Estimated by a model fitted to DFT

ML-r²SCAN+rVV10 run on Pnma TiSi(110) on P63/mmc La(0001) finished: ideal work of separation = 2.44 J m⁻²
ML-r²SCAN+rVV10 run on I4/mmm TiAl3(112) on Cmc21 Zn2PN3(100) (remark: this method failed a lab check: work of separation) finished: ideal work of separation = 2.02 J m⁻²
ML-r²SCAN+rVV10 run on CoPt(001) [P4/mmm] on a Ta2B(211) [I4/mcm] substrate finished: ideal work of separation = 5.62 J m⁻²
ML-r²SCAN+rVV10 run on Pm-3m LuMg(100) on Cmcm Ta3N5(110) (remark: this method failed a lab check: work of separation) finished: ideal work of separation = 2.93 J m⁻²
ML-r²SCAN+rVV10 run on ZrS2(0001) [P-3m1] on a BPO4(100) [I-4] substrate finished: ideal work of separation = 0.16 J m⁻²
ML-r²SCAN+rVV10 run on Ge2ON2(110) [Cmc2_1] on a TiO2(112) [I4_1/amd] substrate finished: ideal work of separation = 1.98 J m⁻²
ML-r²SCAN+rVV10 run on I41/amd WB(001) on I41/amd ScVO4(110) (remark: this method failed a lab check: work of separation) finished: ideal work of separation = 1.03 J m⁻²
ML-r²SCAN+rVV10 run on P63/m Nb3Se4(11-20) on P-3m1 TiS2(0001) (remark: this method failed a lab check: work of separation) finished: ideal work of separation = 0.35 J m⁻²
ML-r²SCAN+rVV10 run on NbFeSb(110) [F-43m] on a Ba2In2O5(100) [Ima2] substrate finished: ideal work of separation = 2.76 J m⁻²
ML-r²SCAN+rVV10 run on Pnma Nb2C(011) on P21/c Ca3WO6(001) (remark: this method failed a lab check: work of separation) finished: ideal work of separation = 1.89 J m⁻²
ML-r²SCAN+rVV10 run on NiSi2(110) [Fm-3m] on a GeSb2Te4(0001) [R-3m] substrate (remark: this method failed a lab check: work of separation) finished: ideal work of separation = 0.46 J m⁻²
ML-r²SCAN+rVV10 run on Cmcm HfGe2(021) on Cmcm Hf3AlN(001) finished: ideal work of separation = 2.72 J m⁻²
ML-r²SCAN+rVV10 run on P42/mnm RuO2(101) on P63/mmc SrAgP(10-10) (remark: this method failed a lab check: work of separation) finished: ideal work of separation = 0.84 J m⁻²
ML-r²SCAN+rVV10 run on Ta(110)/Mo2N(100) (anti-anatase structure) interface (remark: this method has passed no lab check, and failed one on pairs that react) finished: ideal work of separation = 4.45 J m⁻²
ML-r²SCAN+rVV10 run on I4/mmm TiGa3(101) on P21/c ZrO2(11-1) (remark: this method failed a lab check: work of separation) finished: ideal work of separation = 1.1 J m⁻²
ML-r²SCAN+rVV10 run on Os(0001) [P6_3/mmc] on an Y2BiO2(101) [I4/mmm] substrate finished: ideal work of separation = 1.85 J m⁻²
ML-r²SCAN+rVV10 run on F-43m AlSb(110) on R-3m KErTe2(10-14) finished: ideal work of separation = 0.56 J m⁻²
ML-r²SCAN+rVV10 run on Fm-3m Ir2P(111) on C2/m Nb2Se(100) finished: ideal work of separation = 2.69 J m⁻²
ML-r²SCAN+rVV10 run on CoB(001) [Pnma] on an YRh2(110) [Fd-3m] substrate finished: ideal work of separation = 4.01 J m⁻²
ML-r²SCAN+rVV10 run on TiO(001) [C2/m] on a Sc5Ge3(10-11) [P6_3/mcm] substrate finished: ideal work of separation = 2.21 J m⁻²
ML-r²SCAN+rVV10 run on Rh(100) [Fm-3m] on a LaRu2(110) [Fd-3m] substrate finished: ideal work of separation = 4.66 J m⁻²
ML-r²SCAN+rVV10 run on InBi(001) [P4/nmm] on a FeAl6(111) [Cmcm] substrate finished: ideal work of separation = 0.91 J m⁻²
ML-r²SCAN+rVV10 run on CuInS2(110) [I-42d] on a Mg2Ge(110) [Fm-3m] substrate finished: ideal work of separation = 1.03 J m⁻²
ML-r²SCAN+rVV10 run on Ba(110) on B-ended W2B(001) (CuAl2 structure) (remark: this method has passed no lab check, and failed one on pairs that react) finished: ideal work of separation = 2.16 J m⁻²
ML-r²SCAN+rVV10 run on NbIr(110) [P4/mmm] on a Ca2ZnN2(001) [I4/mmm] substrate (remark: this method failed a lab check: work of separation) finished: ideal work of separation = 2.39 J m⁻²
ML-r²SCAN+rVV10 run on La(111) on YB-ended YB2(11−21) (aluminium diboride structure) (remark: this method has passed no lab check, and failed one on pairs that react) finished: ideal work of separation = 2.5 J m⁻²
ML-r²SCAN+rVV10 run on Ir(100) [Fm-3m] on a ZrTe5(010) [Cmcm] substrate finished: ideal work of separation = 2.01 J m⁻²
ML-r²SCAN+rVV10 run on YIr2(110) [Fd-3m] on a Sb(0001) [R-3m] substrate finished: ideal work of separation = 2.5 J m⁻²
ML-r²SCAN+rVV10 run on Pm-3m SrHg(110) on Pm-3m Sr3SnO(100) finished: ideal work of separation = 1.15 J m⁻²
ML-r²SCAN+rVV10 run on Pd3S(110) [Cmcm] on a ZrCoBi(110) [F-43m] substrate (remark: this method failed a lab check: work of separation) finished: ideal work of separation = 2.94 J m⁻²
ML-r²SCAN+rVV10 run on NaErS2(10-14) [R-3m] on a KCl(100) [Fm-3m] substrate finished: ideal work of separation = 0.34 J m⁻²
ML-r²SCAN+rVV10 run on Ta2C(01-11) [P-3m1] on an Ag2GeS3(010) [Cmc2_1] substrate (remark: this method failed a lab check: work of separation) finished: ideal work of separation = 2.43 J m⁻²